Surrogate-model predictions

a hexagonal Hf (10-11)/cubic RbAu (110) stack was studied in estimated r2SCAN+rVV10 (remark: this method failed a lab check: work of separation), where its work of interfacial separation equals 1.91 J/m^2.
Within estimated r2SCAN+rVV10, P6/mmm ThNi2(10-10) on P63/mmc LaSeF(10-12) (remark: this method failed a lab check: work of separation) is found to have a work of interfacial separation of 1.89 J/m^2.
Nb(110) on NbC(110) (rock salt structure) was studied in estimated r2SCAN+rVV10 (remark: this method has passed no lab check, and failed one on pairs that react), where its work of separation (WoS) equals 5 J/m^2.
the Mo (110)/TiB (210) interface was studied in estimated r2SCAN+rVV10 (remark: this method has passed no lab check, and failed one on pairs that react), where its work of separation (WoS) equals 4.79 J/m^2.
Within estimated r2SCAN+rVV10, a cubic FeRh (110)/tetragonal CdGeAs2 (101) stack (remark: this method failed a lab check: work of separation) is found to have a work of interfacial separation of 1.68 J/m^2.
Within estimated r2SCAN+rVV10, a hexagonal ThIr5 (11-21)/rhombohedral Al2O3 (01-12) stack (remark: this method failed a lab check: work of separation) is found to have a work of interfacial separation of 2.19 J/m^2.
a hexagonal Re (0001)/rhombohedral RbLaO2 (10-14) stack was studied in estimated r2SCAN+rVV10 (remark: this method failed a lab check: work of separation), where its work of interfacial separation equals 0.87 J/m^2.
a trigonal Ag2F (01-11)/cubic HoS (100) stack was studied in estimated r2SCAN+rVV10, where its work of interfacial separation equals 2.18 J/m^2.